MoNiCr2ZnO10 in #2 by ML-DFT (r2SCAN) => estimated gap slope with log volume 1.2 eV
BaSrY2Ag2S6 in Pmn21 by ML-r2SCAN+rVV10 => estimated gap slope with log volume 2.5 eV
Ca3C3Cl2 in #63 by ML-DFT (r2SCAN) => estimated gap slope with log volume 0.5 eV
Pd2MnF11 in #46 by ML-DFT (r2SCAN) => estimated gap slope with log volume -0.2 eV
SbO5P in #9 by ML-DFT (r2SCAN) => estimated gap slope with log volume -7.8 eV
AgI4 in #1 by ML-r2SCAN+rVV10 => estimated gap slope with log volume 1.8 eV
LuP3O9 in Cc by ML-DFT (r2SCAN) => estimated gap slope with log volume -1.6 eV
BaCuTi2O6 in #15 by ML-DFT (r2SCAN) => estimated gap slope with log volume 0.5 eV
ZrMnO3 in #40 by ML-r2SCAN+rVV10 => estimated gap slope with log volume 4.1 eV
IrAsSe3F6 in #12 by ML-r2SCAN+rVV10 => estimated gap slope with log volume 0.0 eV
Bi4Ni4Zr2Te3O20 in #176 by ML-r2SCAN+U => estimated gap slope with log volume 3.0 eV
SnZn2GeP4 in #82 by ML-DFT (r2SCAN) => estimated gap slope with log volume -1.8 eV